Crystal & Symmetry & Theory & Density [g/cm³] \\
\hline
AlTm2Se & Cmcm & ML-r2SCAN meta-GGA & 7.96 \\
BaLa3Al2 & Pmc21 & ML-r2SCAN meta-GGA & 5.13 \\
Sb2RhGa & F-43m & ML-r2SCAN meta-GGA & 7.68 \\
AuNi2Rh & R-3m & ML-r2SCAN meta-GGA & 13.1 \\